1. LiBSe2 (space group Pna21), (010) surface: ML-r2SCAN meta-GGA surface energy 0.28 J/m^2
2. amorphous (HfO<sub>2</sub>)<sub>0.66</sub>(ZrO<sub>2</sub>)<sub>0.27</sub>(BaO)<sub>0.07</sub>: ML-r²SCAN with HSE06's shift (remark: a learned potential made the glass; this method failed a lab check) estimated Tauc gap 5.33 eV
3. SrSi<sub>6</sub>N<sub>8</sub> (100) (Imm2)/Rb<sub>2</sub>PtS<sub>2</sub> (001) (Immm) interface: ML-r²SCAN+rVV10 with HSE06 band edges valence-band offset (SrSi<sub>6</sub>N<sub>8</sub> minus Rb<sub>2</sub>PtS<sub>2</sub>) -2.66 eV
4. BaCu<sub>2</sub>(PO<sub>4</sub>)<sub>2</sub>·H<sub>2</sub>O (space group P2<sub>1</sub>2<sub>1</sub>2<sub>1</sub>, #19): ML-r2SCAN meta-GGA optical dielectric constant 3.32
5. Na<sub>2</sub>MgSc<sub>2</sub>Te<sub>5</sub> (space group C2/m, #12), neutral missing scandium atom, Sc-rich: ML-r²SCAN+rVV10 formation energy 5.79 eV
6. Lu<sub>3</sub>SbSePo (space group Imm2, #44): ML-r2SCAN meta-GGA bulk modulus B 68 GPa
7. ScAs contact to ZnO (10-10): ML-r²SCAN with HSE06 band edges (remark: this method failed a lab check) barrier height Φ<sub>Bn</sub> -0.16 eV
8. Ag<sub>2</sub>CdGeS<sub>4</sub> (space group Pna2<sub>1</sub>, #33), neodymium on the germanium site: an ML model of the study of a defect (r²SCAN, against HSE06's band edges) (remark: further charges may be stable) defect formation energy for a midgap Fermi level, minimized over the allowed atomic chemical potentials 1.89 eV
9. LaTi<sub>6</sub>O<sub>12</sub> (space group P-6m2, #187): ML-HSE06 hybrid DFT estimated band gap 0.41 eV
10. amorphous In<sub>15</sub>Ge<sub>14</sub>Te<sub>64</sub>S<sub>7</sub>: ML-r²SCAN with HSE06's shift (remark: a learned potential made the glass; this method failed a lab check) estimated Tauc gap 0.67 eV
11. KP3As3 (space group Pnma), Sb on As's site, in the growth that favours it most: ML-r²SCAN+rVV10 with HSE06 band edges (remark: further charges may be stable) E<sub>form</sub> (E<sub>F</sub> at midgap) 0.14 eV
12. MgPtGe2 (space group Cmcm), Ge and Pt on each other's sites, charge: 0: ML-r2SCAN meta-GGA E<sub>f</sub> (close antisite pair) 1.28 eV
13. Ga<sub>24</sub>Ag<sub>7</sub>Sn<sub>32</sub>AuO<sub>16</sub> (space group P-4m2, #115), Ag_Ga–Ga_Ag double antisite, charge: 0: ML-r2SCAN meta-GGA E<sub>f</sub> (close antisite pair) -0.17 eV
14. BaSr<sub>7</sub>Li<sub>8</sub>N<sub>8</sub> (space group Fmm2, #42): ML-r2SCAN meta-GGA shear modulus 28.9 GPa
15. Zn<sub>5</sub>Bi (space group C2/m, #12), (21-1) surface: ML-r2SCAN meta-GGA surface energy 0.41 J/m^2
16. YScZr<sub>4</sub>V<sub>6</sub>N<sub>6</sub> (space group Pmm2, #25), (001) surface: ML-rev-vdW-DF2 electron work function 2.49 eV
17. Fr<sub>2</sub>NaScF<sub>6</sub> (space group P-42<sub>1</sub>m, #113): ML-HSE06 hybrid DFT estimated band gap 8.61 eV
18. Ag<sub>2</sub>AuSbS<sub>4</sub> (space group I-4, #82): ML-HSE06 hybrid DFT estimated band gap 0.67 eV
19. KIn3S5 (space group P21/c): ML-r²SCAN+rVV10 estimated band gap 2.16 eV
20. Sc<sub>2</sub>Ni<sub>9</sub>Sn (space group P4/mmm, #123), (113) surface: ML-r2SCAN meta-GGA surface energy 1.91 J/m^2
21. Sc2Zn17 (space group R-3m): ML-r2SCAN meta-GGA formation energy per atom -0.22 eV/atom
22. Sr<sub>2</sub>CeRuO<sub>6</sub> (space group Fm-3m, #225), (111) surface: an ML model of the study of adsorption in HSE06+D4 (starting from r²SCAN's structures) ΔE_H* (HSE06+D4) -1.13 eV
23. Fm-3m HoS(100) on P-62m CaP(10-10): ML-r²SCAN+rVV10 (remark: this method failed a lab check) interfacial work of separation 1.19 J/m^2
24. Na<sub>4</sub>GdY<sub>3</sub>Si<sub>6</sub>O<sub>20</sub> (space group P1, #1): ML-r²SCAN+rVV10 shear modulus 50 GPa
25. Ru (space group P63/mmc), dilute Ag solute: ML-r2SCAN meta-GGA impurity solution energy relative to its pure element 2.03 eV
26. amorphous (La<sub>2</sub>O<sub>3</sub>)<sub>0.379</sub>(HfO<sub>2</sub>)<sub>0.345</sub>(ZrO<sub>2</sub>)<sub>0.276</sub>: ML-r²SCAN with HSE06's shift (remark: a learned potential made the glass; this method failed a lab check) estimated Tauc gap 5.26 eV
27. Zr<sub>2</sub>SnO<sub>5</sub> (space group P4/mmm, #123), oxygen interstitial: ML-r²SCAN with HSE06 band edges (remark: further charges may be stable) (+/0) thermodynamic transition level above the valence band edge 0.32 eV
28. Bi<sub>2</sub>Se<sub>3</sub> (space group R-3m, #166), arsenic on the selenium site, in the growth that favours it most: ML-r²SCAN+rVV10 with HSE06 band edges (remark: further charges may be stable) E<sub>form</sub> (E<sub>F</sub> at midgap) 0.62 eV
29. Si0.25Ge0.75/Si0.78125Ge0.21875 on Si0.71875Ge0.28125(001): ML-HSE06+SOC (remark: this method failed a lab check) conduction-band offset (Si<sub>0.78125</sub>Ge<sub>0.21875</sub> minus Si<sub>0.25</sub>Ge<sub>0.75</sub>) -0.27 eV
30. amorphous Se57Bi28Ge15 oxide: ML-r²SCAN+rVV10 (remark: a learned potential made the glass) tensile modulus 42.1 GPa
31. Al<sub>x</sub>Ga<sub>1−x</sub>Sb (x = 0.125)/In<sub>0.3125</sub>Al<sub>0.6875</sub>As<sub>0.6875</sub>P<sub>0.3125</sub> heterojunction, pseudomorphic on InP(110): ML-HSE06+SOC (remark: this method failed a lab check) conduction-band offset (In<sub>0.3125</sub>Al<sub>0.6875</sub>As<sub>0.6875</sub>P<sub>0.3125</sub> minus Al<sub>0.125</sub>Ga<sub>0.875</sub>Sb) 0.03 eV
32. BL MnSe<sub>2</sub>: ML-r²SCAN+rVV10 (remark: this method failed a lab check) work of adhesion 0.316 J/m^2